Estimated by a model fitted to DFT

Calculations on a single Ag atom replacing Ge and one N atom in an interstitial position side by side in Ge-I with ML-predicted HSE06 yield a neutral binding energy of 1.27 eV.
With surrogate HSE06, we obtain for Be migration by the vacancy mechanism in ZnSe [F-43m] (zinc-blende, on Zn's site, paired with a vacancy of Zn, charge -2) a long-range migration barrier of 1.49 eV.
With ML-estimated HSE06, we obtain for Sn on the Zn site paired with a Li interstitial in wurtzite ZnO a binding energy (Fermi level at mid-gap) of -0.95 eV.
Calculations on a complex of the Li-on-Ga substitution and the Cl_O substitutional defect at nearest-neighbour separation in β-Ga2O3 with estimated HSE06 yield a binding energy of the 0 complex of 1.39 eV.